Every entry in this file is a machine-learned estimate of what the listed functional would return, not a calculated or measured result. Some random noise has been added.

The short answer is that the ML-r2SCAN segregation energy (minimum dopant energy over interface sites minus its energy within the semiconductor) for the Ag interstitial at the junction of Tl and SiGe(110) (remark: an idealized interface) is -2.2 eV.
Here the pair binding energy (neutral charge states, negative if unbound) for O occupying one Si site in the first coordination shell of La occupying one Si site in Si (Fd-3m) is given by ML-HSE06 as 3.9 eV.
System: the H_i defect adjacent to the Ti_Ga substitutional defect in GaSb (remark: all defects neutral); functional: ML-HSE06; defect-defect binding energy: 1.47 eV.
Turning to interstitial F sitting between the Nb3Sn film and the Si(001) surface (remark: an idealized interface), the ML-r2SCAN segregation energy amounts to -1.5 eV.
ML-HSE06 puts the total cluster binding energy for a monovacancy with two In and one Sn substituted in its first shell in Ge (Fd-3m) (remark: all defects neutral) at 2.8 eV.
For Pd(111) in contact with Zr-ended ZrB2(0001) (aluminium diboride structure) across an interface containing N at a dose of 9.9e14 cm^-2 (remark: this method has passed no lab check, and failed one on pairs that react), the relaxed separation work (lower of the values for leaving the impurity on the film or on the substrate) at the ML-r2SCAN+rVV10 level of theory is 2.3 J/m².
For a system consisting of a complex of B on a host lattice site and Co occupying one C site at nearest-neighbour separation in C (remark: all defects neutral), the ML-HSE06 defect-pair binding energy is 1.8 eV.
In this work, the segregation energy (best interface site versus semiconductor bulk, negative values favour pile-up) for Ga on a host lattice site at the plane of contact between ZrGe and Ge(001) (remark: an idealized interface) at the ML-r2SCAN level is about -0.13 eV.
What does ML-HSE06 give for the defect binding energy (pair and separate parts all uncharged, positive means bound) of substitutional Sc on the Ge site paired with the Bi_O substitutional defect at nearest-neighbour distance in rutile GeO2? about 1.3 eV.
The table lists the ML-r2SCAN+rVV10 work of separation after relaxation for Na(110) bonded to N-ended tungsten carbide-type TaN(0001) with 11.8 B atoms per square nanometre in between (remark: this method has passed no lab check, and failed one on pairs that react) as 1.7 J/m2.
For the first-neighbour pair formed by the Sc_i defect and an interstitial vanadium atom in zinc-blende GaSb, the ML-HSE06 pair binding energy (neutral charge states, negative if unbound) is about 1.0 eV.
Note on an extra Cr atom between lattice sites at the Si(111) face beneath a layer of Sn (white tin) (remark: an idealized interface): segregation energy (final minus initial energy as the dopant leaves the semiconductor interior for the best interface site) with ML-r2SCAN is about -0.6 eV.
Property: defect-pair binding energy; system: a complex of substitutional Y and one Sc atom in place of a host Si atom at nearest-neighbour separation in silicon (remark: all defects neutral); ML-HSE06 value: 2.58 eV.
For interstitial H at the junction of ZrGe and Si(111) (remark: an idealized interface), the segregation energy (final minus initial energy as the dopant leaves the semiconductor interior for the best interface site) at the ML-r2SCAN level of theory is -1.2 eV.
The relaxed separation energy per unit area for an interface holding N at 10.8 atoms per nm² between In(101) and B-ended aluminium diboride-type TaB2(0001) (remark: this method has passed no lab check, and failed one on pairs that react), according to ML-r2SCAN+rVV10, is 0.9 J/m².
The binding energy (neutral pair relative to its separate neutral parts, positive if bound) obtained with ML-HSE06 for the nearest-neighbour configuration of a vacancy left by a missing C atom and Co occupying one Si site in SiC (F-43m) is 2.9 eV.
The ML-r2SCAN relaxed work of separation (cost per unit area of detaching the film, with the impurity on the more favourable face) for an interface holding an amount of Cr equivalent to 1/4 ML between Ce(111) and delafossite-type PtCoO2(11-20) (remark: not checked against measurements) is 5.3 J/m².
Density functional theory with ML-r2SCAN+rVV10 puts the impurity-modified work of separation for NiAl(110) on V2C(111) (ζ-Fe2N structure) with F at 3.0 atoms per nm² where the two meet (remark: this method has passed no lab check, and failed one on pairs that react) at about 1.81 J/m2.
